Surrogate-model predictions

## zinc blende cadmium telluride, interstitial Cr (Cr_i) diffusion, singly positive
ML-r²SCAN results
migration barrier: 0.5 eV

## orthorhombic disilicon dinitride oxide, interstitial Fe (Fe_i) diffusion, singly positive
estimated r²SCAN results
migration barrier: 0.39 eV

## Al (space group Fm-3m), H migration by the vacancy mechanism, fcc, on Al's site, paired with a vacancy of Al
surrogate r²SCAN results
migration barrier: 0.69 eV

## 3C-silicon carbide, interstitial O (O_i) diffusion, doubly negative
surrogate r²SCAN results
migration barrier: 2.92 eV

## bulk 2H-tungsten diselenide, interstitial Ge (Ge_i) diffusion, net charge 0
surrogate r²SCAN results
migration barrier: 0.97 eV

## β-gallium oxide, Ga-vacancy-assisted migration of Ga-site Cu, net charge -5
ML-r²SCAN results
migration barrier: 1.86 eV

## polar orthorhombic hafnium oxide, interstitial Co (Co_i) diffusion, singly positive
ML-predicted r²SCAN results
migration barrier: 2.19 eV

## AlN (space group P63mc), Ru migration by the interstitial mechanism, wurtzite, charge +4
surrogate r²SCAN results
migration barrier: 2.75 eV

## ZrO2 (space group P42/nmc), Pd migration by the interstitial mechanism, tetragonal, charge +3
estimated r²SCAN results
migration barrier: 2.43 eV

## GaSb (space group F-43m), B migration by the interstitial mechanism, zinc-blende, charge -1
estimated r²SCAN results
migration barrier: 0.77 eV

## BeO (space group P63mc), Fe migration by the interstitial mechanism, wurtzite, charge +1
surrogate HSE06 results
migration barrier: 0.93 eV

## bixbyite scandium oxide, interstitial vanadium diffusion, triply positive
ML-predicted r²SCAN results
migration barrier: 1.68 eV

## zinc blende gallium phosphide, interstitial Sn (Sn_i) diffusion, net charge 0
ML-r²SCAN results
migration barrier: 0.86 eV

## α-quartz germanium dioxide, interstitial B (B_i) diffusion, triply positive
ML-estimated r²SCAN results
migration barrier: 0.87 eV

## zinc blende indium phosphide, interstitial Pd (Pd_i) diffusion, singly positive
ML-estimated r²SCAN results
migration barrier: 0.47 eV

## Ge (space group Fd-3m), Mg migration by the interstitial mechanism, diamond-cubic, charge 0
ML-predicted HSE06 results
migration barrier: 1.2 eV